Surrogate-model predictions for real and hypothetical materials (not first-principles results).

With ML-r²SCAN+rVV10 with HSE06 band edges, we obtain for cubic MgAg(111)/cubic C(111), lattice match 2 (remark: this method failed a lab check) a hole barrier of 1.2 eV.